Surrogate-model predictions

estimated r2SCAN+rVV10 run on Pm-3m ThRh3(100) on Pnma SrSnO3(010) (remark: this method failed a lab check: work of separation) finished: interface separation energy = 3.54 J/m^2
estimated r2SCAN+rVV10 run on I4/mmm WSi2(001) on P63/mcm Hf5Al3N(10-10) finished: interface separation energy = 3.56 J/m^2